Surrogate-model predictions

ML-predicted HSE06 gives Mn on Al's site next to Re on Al's site in wurtzite AlN (P63mc) a binding energy of the complex (Mn(Al)• + Re(Al)•• → (Mn(Al)-Re(Al))•••, energy cost of separating the pair) of -0.54 eV.